# Estimates from a network trained on simulations (not calculations)

When Be substituting for Al in AlMg2CuSe4 (space group I-42m) is calculated with ML-HSE (remark: further charges may be stable), the acceptor level (0/-1) above E_v is 0.5 eV.

When amorphous Si-La-O (cation ratio Si:La = 69:31) is calculated with ML-r²SCAN+rVV10 (remark: a learned potential made the glass), the Young's modulus is 70 GPa.

We ran ML-HSE on a Zn4BC4N9(001) slab (space group Pnnm) (from the bulk band edges) and found that its ionization energy is 6.6 eV.

When a PtRb2Cl6(111) slab (space group Fm-3m) (from the bulk band edges) is calculated with ML-HSE, the ionization energy is 7.5 eV.

We ran an ML model of a dielectric-dependent hybrid + SOC on the junction between K0.5Ag0.5Ta0.75Nb0.25O3 and BaSnO3, strained to KTaO3 (001) (remark: this method failed a lab check) and found that its valence band lineup (K0.5Ag0.5Ta0.75Nb0.25O3 measured from BaSnO3) is 0.7 eV.

When amorphous Al-Y-Sr-Si-O (cation ratio Al:Y:Sr:Si = 62:28:6:4) is calculated with an ML model of a learned potential, the mass density ρ_m is 3.7 g/cm3.

We ran ML-r²SCAN on a dilute Ti solute in Pt and found that its heat of solution with respect to the pure elemental solute is -4.1 eV.

When In3AuTe2Br12 (space group Ibam) is calculated with ML-r²SCAN+rVV10, the bulk modulus B_0 is 12 GPa.

When Al substituting for Sn in wurtzite-stannite SnZnCu2S4 is calculated with ML-HSE (remark: further charges may be stable), the acceptor level (0/-1) above E_v is 0.1 eV.

We ran ML-r²SCAN+rVV10 with HSE06 band edges on C substituting for S in TiHf2S6 (space group C2/m) (remark: further charges may be stable) and found that its acceptor level (0/-1) above E_v is 0.4 eV.

We ran ML-r²SCAN with HSE06 band edges on Ta substituting for Sb in PtYSb (space group F-43m) (remark: further charges may be stable) and found that its donor level (+1/0) above E_v is 0.0 eV.

We ran ML-r²SCAN+rVV10 with HSE06 band edges on 1L h-BN contacted by VN (100) (remark: this method failed a lab check) and found that its n-type barrier height is 2.4 eV.

We ran ML-HSE on Si on As's site in RhAs2 (space group P21/c) (remark: further charges may be stable) and found that its donor level (+1/0) above E_v is 0.0 eV.

When a FeHfSi(101) slab (space group Pnma) is calculated with ML-r²SCAN, the work function is 3.8 eV.

We ran ML-r²SCAN+rVV10 on amorphous Ga-Si-O (cation ratio Ga:Si = 88:12) (remark: a learned potential made the glass) and found that its formation energy per atom (E_form) is -2.1 eV per atom.

When Li on Sr's site in SrCa4O5 (space group C2/m) is calculated with ML-DD-RSH-CAM (remark: further charges may be stable), the donor level (+1/0) above E_v is 1.2 eV.